ML estimates for real and hypothetical materials

With ML-DD-RSH-CAM, we obtain for substitutional cobalt on the antimony site in LiBaSb [Pnma] (remark: further charges may be stable) a (0/-) acceptor level above the valence band of 0.60 eV.

Calculations on Mg2Al23Ni3Ag7 [Cccm] with ML-DFT (r2SCAN) yield an electrical resistivity at 300 K of 14.5 μΩ-cm.

With ML-r2SCAN+rVV10 with HSE06 band edges, we obtain for a Zr5Si3(0001)/BaSnO3(100) Schottky contact (remark: this method failed a lab check) an n-type barrier height of -0.82 eV.

With ML-DFT (r2SCAN), we obtain for In3RhS6 [Fdd2] a static εr of 15.2.

With an ML model of a learned potential, we obtain for germanium-arsenic-selenium glass (18 at.% Ge, 8 at.% As and 74 at.% Se) a mass per unit volume of 3.99 g/cm³.

With ML-r2SCAN+rVV10, we obtain for Al(111) on a C-terminated ζ-Fe2N-type W2C(110) substrate (remark: this method failed a lab check) an interfacial work of separation of 2.62 J/m².

With ML-r2SCAN+U, we obtain for Zn2CoO2(GaO3) [P21/c] an incompressibility of 181 GPa.

With ML-r2SCAN+rVV10, we obtain for P7Rb6HgI2N2 [P21/c] a predicted band gap Eg of 1.09 eV.

Calculations on amorphous As40Mg40Al20 oxide with ML-DFT (r2SCAN) (remark: a learned potential made the glass) yield an energy of formation of -2.57 eV atom⁻¹.

With ML-DD-RSH-CAM, we obtain for substitutional molybdenum on the vanadium site in YVO4 [I41/amd] (remark: further charges may be stable) a (+/0) donor level above the valence band of 4.58 eV.

With ML-hybrid DFT (HSE06), we obtain for V3Ti2O8 [Cmce] a predicted band gap Eg of 1.25 eV.

With ML-HSE06, on the structure from r2SCAN+U, we obtain for La2Gd2Cu2SnO10 [P21/c] a high-frequency dielectric constant of 4.51.

With ML-DFT (r2SCAN), we obtain for SrSiHg2S2O11 [Pc] an incompressibility of 67 GPa.

With an ML model of a learned potential, we obtain for gallium-germanium-tellurium-selenium glass (9 at.% Ga, 35 at.% Ge, 9 at.% Te and 47 at.% Se) a mass per unit volume of 4.73 g/cm³.

With ML-DFT (r2SCAN), we obtain for tantalum containing dissolved osmium at 850 kelvin a grain-boundary segregation free energy ΔG_seg of -0.36 eV.

Calculations on Cu2Ta2Ni2Pt3 [I4/mmm] with ML-DFT (r2SCAN) yield an incompressibility of 235 GPa.

With ML-r2SCAN+rVV10, we obtain for P2Te3 [P-3m1] an incompressibility of 35.5 GPa.

Calculations on NbTl on top of a-Al2O3 with ML-DFT (r2SCAN) (remark: a learned potential made the glass) yield an unrelaxed work of separation of 0.43 J/m².

With ML-r2SCAN+U and HSE06, we obtain for FrPuSbO6 [Imma] a high-frequency dielectric constant of 4.34.

With ML-PBE0, we obtain for Sr3Hf2O7 [I4/mmm] a high-frequency dielectric constant of 3.66.

Calculations on VAu12In3 [P4/mmm] with ML-DFT (r2SCAN) yield a formation energy per atom of -0.11 eV atom⁻¹.

With ML-r2SCAN+rVV10, we obtain for Hf27.4Y8.7O56.3N7.7 glass (remark: a learned potential made the glass) a Young modulus of 142 GPa.

Calculations on RbBr(110) covered by Cu(111), fit 2 with ML-r2SCAN+rVV10 (remark: this method failed a lab check) yield an interfacial work of separation of 0.42 J/m².

With ML-r2SCAN+U and PBEsol+U, we obtain for SrV4O9 [P2/c] a static εr of 13.8.

With ML-DFT (r2SCAN), we obtain for Sn2Bi2BTe5S [P-1] a high-frequency dielectric constant of 16.4.

Calculations on a CuAl(001)/NaCl(100) Schottky contact with ML-r2SCAN+rVV10 with HSE06 band edges (remark: this method failed a lab check) yield an n-type barrier height of 2.27 eV.

Calculations on Sc4NiCo3 [Pmm2] with ML-hybrid DFT (HSE06) yield a predicted band gap Eg of 0.00 eV.

Calculations on Ba3HfRh2Au [P4/mmm] with ML-DFT (r2SCAN) yield a formation energy per atom of -0.49 eV atom⁻¹.

With ML-r2SCAN+rVV10, we obtain for LaPtPO [I-4m2] a predicted band gap Eg of 0.00 eV.

With an ML model of a dielectric-dependent hybrid + spin-orbit coupling, we obtain for the CaxPb1−xHfO3 (x = 0.5)–KNbO3 heterointerface, pseudomorphic on LaInO3(001) (remark: this method failed a lab check) a barrier height for holes going from the first layer to the second layer of 0.62 eV.

Calculations on a ZrSiTe contact to monolayer GaS with ML-r2SCAN+rVV10 with HSE06 band edges (remark: this method failed a lab check) yield an n-type barrier height of 1.33 eV.

With ML-r2SCAN+rVV10, we obtain for gallium dissolved at low concentration in P [Cmce] a heat of solution with respect to the pure elemental solute of 0.54 eV.